Estimated by a model fitted to DFT

Ba₂PbO₄(001)/cubic GaN(100) by ML-predicted r²SCAN+rVV10 → work of separation W_sep 2.55 J m⁻²
Cr₂AlC(101̄0)/SrZnF₄(101) by ML-predicted r²SCAN+rVV10 (remark: this method failed a lab check: work of separation) → work of separation W_sep 1.04 J m⁻²
Ti₈C₅(0001)/Pd₇Se₄(110) by ML-predicted r²SCAN+rVV10 → work of separation W_sep 4.42 J m⁻²
HfO₂(010) (Pbca)/CaMoO₄(001) by ML-predicted r²SCAN+rVV10 → work of separation W_sep 1.97 J m⁻²
TiAl(001)/MgSe(100) by ML-predicted r²SCAN+rVV10 (remark: this method failed a lab check: work of separation) → work of separation W_sep 2.3 J m⁻²
C2/c Ta2O5(100) on Pbcn BiVO4(010) by ML-predicted r²SCAN+rVV10 → work of separation W_sep 1.47 J m⁻²
FeAl₆(001)/Ge(110) by ML-predicted r²SCAN+rVV10 (remark: this method failed a lab check: work of separation) → work of separation W_sep 1.8 J m⁻²
VH₂(111)/Ta₂Si(211) by ML-predicted r²SCAN+rVV10 → work of separation W_sep 3.19 J m⁻²
Pnma LaYO3(001) on I4/m Ba2CaWO6(112) by ML-predicted r²SCAN+rVV10 → work of separation W_sep 1.97 J m⁻²
ZrH₂(101)/Bi₂SiO₅(100) by ML-predicted r²SCAN+rVV10 (remark: this method failed a lab check: work of separation) → work of separation W_sep 2.5 J m⁻²
Pd(111)/HfH₂(101) by ML-predicted r²SCAN+rVV10 → work of separation W_sep 3.8 J m⁻²
P4mm BaTiO3(110) on I-42d CuAlSe2(110) by ML-predicted r²SCAN+rVV10 → work of separation W_sep 1.45 J m⁻²
Zr₅Al₃C(101̄0)/KTaO₃(110) by ML-predicted r²SCAN+rVV10 (remark: this method failed a lab check: work of separation) → work of separation W_sep 1.79 J m⁻²
VTc(100)/Ru₂Si(001) by ML-predicted r²SCAN+rVV10 → work of separation W_sep 5.19 J m⁻²
Zr₃Te(100)/Ta₂C(011̄1) by ML-predicted r²SCAN+rVV10 → work of separation W_sep 3.09 J m⁻²
Pm-3n Nb3Te(110) on Pm-3m Cu3Au(110) by ML-predicted r²SCAN+rVV10 → work of separation W_sep 4.11 J m⁻²
Fm-3m NbN(100) on Fdd2 Ba3P4(010) by ML-predicted r²SCAN+rVV10 (remark: this method failed a lab check: work of separation) → work of separation W_sep 0.85 J m⁻²
NbAs(001)/Ca₂SiO₄(100) by ML-predicted r²SCAN+rVV10 (remark: this method failed a lab check: work of separation) → work of separation W_sep 1.54 J m⁻²
TbNiSb(110)/LaCuOSe(100) by ML-predicted r²SCAN+rVV10 → work of separation W_sep 1.28 J m⁻²
Cmcm TaB(001) on R-3 Y6WO12(10-11) by ML-predicted r²SCAN+rVV10 (remark: this method failed a lab check: work of separation) → work of separation W_sep 2.69 J m⁻²
AcH₂(110)/TiSi₂(001) (Fddd) by ML-predicted r²SCAN+rVV10 → work of separation W_sep 1.62 J m⁻²
NbIr₃(100)/CuInS₂(110) by ML-predicted r²SCAN+rVV10 (remark: this method failed a lab check: work of separation) → work of separation W_sep 2.58 J m⁻²
Pn-3m SiC2N4(100) on C2/m CuNbO3(110) by ML-predicted r²SCAN+rVV10 → work of separation W_sep 2.08 J m⁻²
Na₂S(111)/hexagonal BN(0001) by ML-predicted r²SCAN+rVV10 → work of separation W_sep 0.26 J m⁻²